A fitted model's guesses for possibly hypothetical materials

Cr2CN in I4/mmm by ML-r2SCAN meta-GGA -> resistivity ρ at 300 K 28.4 uOhm cm
amorphous Si71Cu22Hf7 by ML-r2SCAN meta-GGA (remark: a learned potential made the glass) -> density (d) 5.20 g/cm³
Mg3Cd on amorphous ZrO2 by ML-r2SCAN meta-GGA (remark: a learned potential made the glass) -> work of separation with slabs frozen at the interface geometry 1.93 J/m2
(10-14)-oriented Ba3Sm2O6 surface in #167 by ML-r2SCAN+rVV10 -> surface energy 0.98 J/m2
Bi in R-3m, dilute Sn solute by ML-r2SCAN+rVV10 -> dissolution energy from the elemental solute 0.24 eV
Fm-3m RbBr(100) on P-3m1 SnSe2(0001) by ML-r2SCAN+rVV10 (remark: this method failed a lab check) -> interfacial work of separation 0.20 J/m2
IrO2(110)/monolayer α-In2Se3 (tetrahedral In down) junction by ML-r2SCAN+rVV10 -> unrelaxed interfacial cleavage energy 1.08 J/m2
EuMn2O3 in #5 by ML-HSE06 hybrid DFT -> high-frequency dielectric constant ε∞ 5.36
(12-30)-oriented Pa(SO4)3 surface in #176 by ML-r2SCAN meta-GGA -> surface energy 0.23 J/m2
La4B6O15 in #15 by ML-r2SCAN meta-GGA -> average lattice thermal conductivity κL at 300 K without isotope scattering (Boltzmann transport equation, r2SCAN) 3.8 W/(m·K)
NiGa deposited on Si(001), with Sb segregated at the interface by ML-r2SCAN meta-GGA -> interface energy 0.80 J/m2
(118)-oriented Sr2Mn3Sb2O2 surface in #139 by ML-r2SCAN meta-GGA -> work function 3.17 eV